Estimated by a model fitted to DFT

P6$_{3}$/mmc AuSn(10$\bar{1}$1)/I4/mcm Hf$_{2}$Ge(101) interface by ML-estimated r2SCAN+rVV10 → work of separation per unit area 2.65 J/m²
Fm$\bar{3}$m NbC(100)/P6$_{3}$/mmc Tc(10$\bar{1}$1) interface by ML-estimated r2SCAN+rVV10 → work of separation per unit area 3.98 J/m²
I4/m Nb$_{5}$Se$_{4}$(110)/F$\bar{4}$3m VFeSb(110) interface by ML-estimated r2SCAN+rVV10 (remark: this method failed a lab check: work of separation) → work of separation per unit area 1.69 J/m²
I41/amd MoB(001) on Immm Na2PtO2(010) by ML-estimated r2SCAN+rVV10 (remark: this method failed a lab check: work of separation) → work of separation per unit area 1.53 J/m²